Properties predicted by machine learning

ML-HSE06 run on CdZn4Te4S [Imm2, no. 44], promethium-on-zinc substitution (remark: further charges may be stable; 4f levels left out) finished: (+/0) donor level below the conduction band = 0.07 eV